{"compound": "tetragonal Be11Mg3Te14", "space_group": "P-4m2, No. 115", "method": "ML-r2SCAN+rVV10", "density [g/cm³]": 4.72}
{"compound": "orthorhombic Ag2CaGa3", "space_group": "Cmcm, No. 63", "method": "ML-DFT (r2SCAN)", "density [g/cm³]": 6.54}
{"compound": "KMgAuTe2", "space_group": "Cmme", "method": "ML-r2SCAN+rVV10 shifted to the HSE06 gap", "refractive index at 589 nm (along c)": 2.67}
{"compound": "tetragonal Ca2Rh4Sn3Zn", "space_group": "P-4m2, No. 115", "method": "ML-DFT (r2SCAN)", "reflectance (633 nm) [%]": 59.4}
{"compound": "monoclinic GeMgN2", "space_group": "Cm, No. 8", "method": "ML-DFT (r2SCAN)", "distance to the next conduction band [eV]": 2.36}
{"compound": "Th5Zr5Ta2Al3", "space_group": "Cmmm", "method": "ML-DFT (r2SCAN)", "interband ε2 (1 eV)": 51.3}
{"compound": "P63/mmc Nb2GaC(0001) on Fd-3m LaRu2(110), fit 2", "method": "ML-r2SCAN+rVV10", "contact potential [eV]": 1.14}
{"compound": "triclinic Cl8KRb3Zn2", "space_group": "P-1, No. 2", "system": "at 300 K", "method": "ML-r2SCAN+rVV10", "lattice thermal conductivity [W/(m K)]": 0.44}
{"compound": "triclinic NiO5TiZn2", "space_group": "P-1, No. 2", "method": "ML-r2SCAN+U", "magnetisation [T]": 0.003}
{"compound": "monoclinic HoSnSr", "space_group": "Pc, No. 7", "method": "ML-DFT (r2SCAN)", "elastic constant (C11) [GPa]": 74}
{"compound": "orthorhombic MgNb2O4 (011) surface", "space_group": "Pbcm, No. 57", "method": "ML-DFT (r2SCAN)", "filled surface states above valence top [eV]": 0.211}
{"compound": "Zn2SiSe4", "space_group": "I-42m", "method": "ML-r2SCAN+rVV10", "highest longitudinal phonon frequency at gamma [cm-1]": 438}